Sample: TeO4. Known ML-estimated point of fusion: 600 K.